{"formula": "monoclinic Rb7O3", "sg": "C2/c", "xc": "ML-DFT (r2SCAN)", "mean atomic volume [Å3/atom]": 40.0}
{"formula": "Ba2PdIn2", "sg": "C2/m", "xc": "ML-DFT (r2SCAN)", "mean atomic volume [Å3/atom]": 33.3}
{"formula": "orthorhombic GeSiSe", "sg": "C222", "xc": "ML-r2SCAN+rVV10", "mean atomic volume [Å3/atom]": 23.8}
{"formula": "cubic Nb3Co4Be7P", "sg": "Fm-3m", "xc": "ML-DFT (r2SCAN)", "mean atomic volume [Å3/atom]": 10.5}
{"formula": "tetragonal ZnMo8O10", "sg": "I41", "xc": "ML-r2SCAN+U", "mean atomic volume [Å3/atom]": 12.0}
{"formula": "triclinic K3YInAs2PO12", "sg": "P-1", "xc": "ML-DFT (r2SCAN)", "mean atomic volume [Å3/atom]": 14.9}
{"formula": "tetragonal Ge2CoIr2CuSn2", "sg": "P-4m2", "xc": "ML-DFT (r2SCAN)", "mean atomic volume [Å3/atom]": 16.3}
{"formula": "orthorhombic CsPd", "sg": "Cmcm", "xc": "ML-DFT (r2SCAN)", "mean atomic volume [Å3/atom]": 36.6}